# Learned estimates of DFT results for materials that may not exist (not simulated directly)

With ML-r2SCAN+rVV10 with HSE06 band edges, we obtain for Fm-3m LiF(100) on Pnma La2TiO5(001) a valence band offset Ev(LiF) − Ev(La2TiO5) of -3.1 eV.
With ML-DFT (r2SCAN), we obtain for orthorhombic Zr2Sc2Ge3O(010) (Cmcm) an E_vac − EF of 3.1 eV.
With ML-DFT (r2SCAN), we obtain for a-Hf31.1B1.7La1O66.2 (remark: a learned potential made the glass) a static dielectric constant of 19.
With ML-DFT (r2SCAN), we obtain for Ti4MnIr (P4/mmm) an estimated VBM–CBM gap of 0.0 eV.
Calculations on In0.125Ga0.875As/GaP on InP(001) with ML-HSE06 + SOC (remark: this method failed a lab check) yield a conduction band offset Ec(GaP) − Ec(In0.125Ga0.875As) of 0.2 eV.
With ML-r2SCAN+rVV10 with HSE06 band edges, we obtain for the hexagonal AlB2(10-11)/tetragonal AlInP2(100) [zincblende (110)] interface (remark: this method failed a lab check) a ΦBn of 0.9 eV.
With ML-PBEsol+U, we obtain for orthorhombic Ti2MnO5 (Cmcm) a static relative permittivity of 26.
With ML-DFT (r2SCAN), we obtain for orthorhombic AlRhCa (Pbcm) a plasma energy of 3.4 eV.
Calculations on the Si0.6875Ge0.3125/Si0.8125Ge0.1875 heterojunction, strained to In0.25Al0.75As (001) with ML-HSE06 + SOC (remark: this method failed a lab check) yield a valence band offset Ev(Si0.6875Ge0.3125) − Ev(Si0.8125Ge0.1875) of 0.1 eV.
With ML-DFT (r2SCAN), we obtain for orthorhombic TiScYO5 (Pbam) an average electron effective mass of 2.0 m_e.
With ML-r2SCAN+rVV10, we obtain for hexagonal ScB2(10-11) on top of α-B6O(01-12) (remark: this method failed a lab check) a work of interfacial separation of 3.5 J/m².
With ML-evGW0, we obtain for Si5SnC5 (Pmn21) an estimated VBM–CBM gap of 1.7 eV.
Calculations on orthorhombic Ga2PtBa (Cmcm) with ML-DFT (r2SCAN) yield a plasma energy of 4.1 eV.
With ML-DFT (r2SCAN), we obtain for trigonal RuCo2Mn3(11-21) (P-3m1) an E_vac − EF of 4.1 eV.
With ML-DFT-PBEsol, we obtain for orthorhombic PdNi5Sc6 (Cmmm) a shear modulus of 46 GPa.
With ML-hybrid DFT (HSE06), we obtain for an Al dopant on a Ge site (AlGe) in tetragonal germanium disulfide (P42/nmc) (remark: further charges may be stable) a (0/−) thermodynamic transition level above the valence band edge of 0.6 eV.
Calculations on triclinic C16H20MnN10O4S2 (P-1) with ML-r2SCAN+rVV10 yield a shear modulus of 6 GPa.
Calculations on tetragonal SrWO4(112) on half-Heusler LiAlSi(110), lattice match 2 with ML-r2SCAN+rVV10 with HSE06 band edges yield a valence band offset Ev(SrWO4) − Ev(LiAlSi) of -5.0 eV.
With ML-r2SCAN+rVV10, we obtain for bcc Mo(110) on top of cubic CdS(110) (remark: this method failed a lab check) a work of interfacial separation of 2.2 J/m².
Calculations on Ba5O2(AsO4)2 (P4212) with ML-hybrid DFT (HSE06) yield a formation energy per atom of -2.4 eV per atom.
With ML-r2SCAN+rVV10, we obtain for rhombohedral BiTa2Cs3S11 (R-3m) an average electron effective mass of 1.6 m_e.
With ML-r2SCAN+rVV10, we obtain for the (010) surface of RbOsO4F (C2/m) an ionization energy of 7.5 eV.
With ML-DFT (r2SCAN), we obtain for monoclinic Cu2NH2F3(100) (P21) a surface energy of 0.2 J/m².
Calculations on cubic ZnSe(110) on InSe(0001) (P63/mmc) with ML-r2SCAN+rVV10 with HSE06 band edges yield a valence band offset Ev(ZnSe) − Ev(InSe) of -0.5 eV.
With ML-r2SCAN+rVV10 with HSE06 band edges, we obtain for rhombohedral NaErS2(10-14) on tetragonal BaSe3(001) (remark: 4f levels left out) a valence band offset Ev(NaErS2) − Ev(BaSe3) of 0.3 eV.
With ML-r2SCAN+rVV10 with HSE06 band edges, we obtain for tetragonal Sr2TiO4(001) on rhombohedral MgTiO3(01-12) a valence band offset Ev(Sr2TiO4) − Ev(MgTiO3) of 0.3 eV.
With ML-DFT (r2SCAN), we obtain for rhombohedral MoAl6O12 (R-3) an isotropic average of the lattice thermal conductivity tensor at 300 K without isotopic disorder (phonon Boltzmann equation, r2SCAN meta-GGA) of 7 W/(m K).
Calculations on monoclinic AlCo2Nd (Cm) with ML-DFT (r2SCAN) yield a bulk elastic modulus of 85 GPa.
Calculations on the Zn0.4375Cd0.5625Se/In0.1875Ga0.8125As0.5Sb0.5 heterojunction, strained to InP (001) with ML-HSE06 + SOC (remark: this method failed a lab check) yield a valence band offset Ev(Zn0.4375Cd0.5625Se) − Ev(In0.1875Ga0.8125As0.5Sb0.5) of -1.3 eV.
With ML-r2SCAN with HSE06 band edges, we obtain for a Hf dopant on a Si site (HfSi) in orthorhombic ZnSiAsP (I212121) (optimal growth conditions for forming the defect) (remark: further charges may be stable) an energy of defect formation with the Fermi level at the gap centre of 1.9 eV.
With ML-DFT (r2SCAN), we obtain for amorphous Fe76B18Ni6 (remark: a learned potential made the glass) an energy of formation from the elements of 0.0 eV per atom.
Calculations on LaSi on CdSe(10-10) with ML-DFT (r2SCAN) yield an interfacial energy per unit area (γ_int) of -1.4 J/m².